Estimates, from a fitted model

# ML-estimated atomic volume [Å³ per atom]; ML-estimated Debye temperature [K]; ML-estimated tensile modulus [GPa]; ML-estimated bulk modulus K [GPa]; ML-estimated Knoop hardness [GPa]
V3ZnH5O11 10.4, 414, 70, 52, 4.1
RbNaNbOF5 (space group #33) 16.4, 267, 42, 26.1, 2.4
RbAl7 22, 376, 72, 53, 3.2
GeSb2H18C6F4 11.2, 208, 12, 9.0, 1.4
Li2ZnSiO4 (lithium zinc silicate) 10.3, 600, 130, 95, 5.8
FeAsF8 13.9, 241, 27, 17.4, 2.0
Ca3In2Ge3S12 (space group #230) 23, 291, 58, 48.5, 3.1
PInTl4O9 14.9, 241, 73, 83, 3.6
Cu5GeS4 16.6, 314, 90, 82, 2.8
TeSb 32, 172, 48, 38.0, 0.75
H3PbC2IO3 14.7, 193, 25, 19.7, 1.4
Al2Na14C4O5Pt2 (space group #15) 16.3, 339, 63, 49.2, 3.3
Rb2ZnI4 44, 103, 13, 10.2, 0.43
K3Fe3V4H2O17 13.4, 399, 72, 56, 4.6
BaSbF7 14.9, 263, 51, 35.5, 1.6
NaYTe2O8 12.6, 393, 120, 106, 5.2
HSr4(BN2)3 14.6, 374, 80, 75, 5.5
Ga2H8AuSe2N4Cl 13.4, 233, 30, 25.0, 1.5
Ca11P4O24 13.0, 529, 120, 110, 6.9
Zn4Ga2N 15.3, 297, 110, 81, 4.5
Ca2Sc3Ge3HO13 12.3, 501, 130, 116, 7.3
RbSe6Cl4O5 23, 164, 22, 16.6, 1.3
K4.8Na0.2CuAs2 33, 199, 22, 19.7, 1.0
Nb3Ga0.77Sn0.23 17.5, 283, 150, 182, 7.8
RbSr4NdC4O4 18.4, 289, 68, 61, 3.7
Na2Li4Pr6Ni2O14 12.3, 413, 150, 111, 7.1
CsK2Mo2O7 18.9, 226, 30, 25.9, 1.8
ZnHg(OCN)4 14.8, 221, 26, 21.1, 2.6
NaSiAuO4 13.5, 305, 66, 48.1, 4.9
C7H8ClMo3O4 11.9, 285, 28, 18.3, 2.7
KCa3C2O7F3 13.2, 444, 75, 61, 2.8
SrCa4Cu2N4 18.3, 390, 100, 76, 5.0